Rough figures, taken from calculations and perturbed at random.

Approximate r²SCAN puts the pairing energy (Mg<sub>Ti</sub><sup>2-</sup> + Mg<sub>Ti</sub><sup>0</sup> -> (Mg<sub>Ti</sub>–Mg<sub>Ti</sub>)<sup>2-</sup>, isolated defects minus complex) for Mg on Ti's site next to Mg on Ti's site in tetragonal SrTiO3 (I4/mcm) (remark: sensitive to the host's soft mode; the perfect host can distort, which the reference lacks; the host may rearrange around Mg_Ti–Mg_Ti(-2); the host may rearrange around Mg_Ti(0)) at about -0.08 eV.
Going by approximate HSE06, the charge-state transition level (+/0) referenced to the VBM for Mg on Al's site next to a vacancy of O in rhombohedral LaAlO3 (R-3c) should be about 3.51 eV.
This section concerns a sulfur divacancy (Vac<sub>S</sub>–Vac<sub>S</sub>) in zinc-blende ZnS (F-43m), whose charge-state transition level (0/2−) referenced to the VBM in approximate r²SCAN is 2.55 eV.
We consider phosphorus in molybdenum at 600 K, for which the approximate r²SCAN segregation energy at the most favourable site is about -2.72 eV.
Approximate PBE0 puts the pairing energy (Mg<sub>Zr</sub><sup>0</sup> + N<sub>O</sub><sup>3+</sup> -> (Mg<sub>Zr</sub>–N<sub>O</sub>)<sup>3+</sup>, isolated defects minus complex) for a N–Mg defect pair (N<sub>O</sub>–Mg<sub>Zr</sub>) in monoclinic zirconia (P2<sub>1</sub>/c) (remark: the host may rearrange around N_O(+3)) at about 3.5 eV.
